Output of a DFT surrogate for real and hypothetical materials

ML-r2SCAN run on crystalline Ni3Ta on amorphous Al2O3 with 2 O/nm² between them (remark: a learned potential made the glass; this method failed a lab check) finished: EWF = 4.5 eV
ML-r2SCAN run on CrIr–ZrO₂ interface, with 7 O/nm² at the interface (remark: a learned potential made the glass; this method failed a lab check) finished: EWF = 5.1 eV